A fitted model's guesses for possibly hypothetical materials (not simulated directly)

At the ML-r2SCAN meta-GGA level, TiCo₄Al₃ (R3, no. 146) shows a ħω_p of 2.11 eV.
At the ML-r2SCAN meta-GGA level, BaMgSn (P4/nmm, no. 129) shows a ħω_p of 0.84 eV.
According to ML-r2SCAN meta-GGA, Nb₃V₃Ag₈Bi₈ (Pm, no. 6) has a ħω_p of 2.05 eV.
At the ML-r2SCAN meta-GGA level, Nb5GaSi2 (I4/mcm) shows a ħω_p of 2.87 eV.
According to ML-r²SCAN, from the Fermi surface, Ta₃Mn₃SiS (Amm2, no. 38) has a ⟨ωp⟩ of 1.85 eV.
According to ML-r2SCAN meta-GGA, FeRh₂Pt (I-4m2, no. 119) has a ħω_p of 4.26 eV.
At the ML-r2SCAN meta-GGA level, Ac₅Ga₃C (I4₁md, no. 109) shows a ħω_p of 1.53 eV.
At the ML-r2SCAN meta-GGA level, SrAs3Ir4RuPt3 (F-43m) shows a ħω_p of 2.76 eV.
At the ML-r2SCAN meta-GGA level, Pd2HSb (Fm-3m) shows a ħω_p of 6.76 eV.
At the ML-r2SCAN meta-GGA level, TaCuGePdPt (Pm, no. 6) shows a ħω_p of 2.82 eV.
According to ML-r2SCAN meta-GGA, Ga2PtSnO6 (Fm-3m) has a ħω_p of 2.13 eV.
At the ML-r²SCAN+rVV10 level, Ba₈AgPt₃ (R-3m, no. 166) shows a ħω_p of 2.35 eV.
According to ML-r2SCAN meta-GGA, Mn4Si2ZrN (P-3m1) has a ħω_p of 2.52 eV.
At the ML-r2SCAN meta-GGA level, Ba2Sr6RhAu (Fm-3m) shows a ħω_p of 2.36 eV.
At the ML-r2SCAN meta-GGA level, HfTiNbZn (P4mm) shows a ħω_p of 4.19 eV.
According to ML-r2SCAN meta-GGA, V₂FeCo₉ (P4/mmm, no. 123) has a ħω_p of 3.75 eV.
According to ML-r2SCAN meta-GGA, SrCa₂Zn (P2₁/m, no. 11) has a ħω_p of 2.77 eV.
According to ML-r2SCAN meta-GGA, LaSi₂₃ (Pm-3n, no. 223) has a ħω_p of 1.97 eV.
At the ML-r2SCAN meta-GGA level, Sc₃RhPt₂Ga₃ (P-62m, no. 189) shows a ħω_p of 3.83 eV.
At the ML-r2SCAN meta-GGA level, Ca2Au8Sn (C2/m) shows a ħω_p of 4.57 eV.
According to ML-r2SCAN meta-GGA, Mn₅Ge (P-1, no. 2) has a ħω_p of 2.77 eV.
According to ML-r2SCAN meta-GGA, Nb₃Ge₅ (I-42m, no. 121) has a plasma energy ħω_p (r2SCAN) of 2.45 eV.
At the ML-r2SCAN meta-GGA level, SrNiCu₃ (Cmcm, no. 63) shows a ħω_p of 3.69 eV.
According to ML-r2SCAN meta-GGA, LaZn₂Al₆ (P-1, no. 2) has a ħω_p of 5.43 eV.